* cubic ZrC(100)/cubic AlP(110) interface: ML-r2SCAN+rVV10 (remark: this method failed a lab check) work of separation 1.2 J/m²
* SiTeS4 (P2/c): ML-r2SCAN bulk modulus 13 GPa